Predictions of a model fitted to DFT for materials that may not exist (not first-principles results):

| Compound | Symmetry | Theory | Stiffness coefficient c66 [GPa] |
|---|---|---|---|
| Ge3Se4 | P21/c | ML-r2SCAN | 18.1 |
| Ag2Nb9Ta3CaSb2 | I-4 | ML-r2SCAN | 47.0 |
| Zr2WB4 | Immm | ML-r2SCAN | 239.9 |
| MgTa4Co5 | P4/mmm | ML-r2SCAN | 98.3 |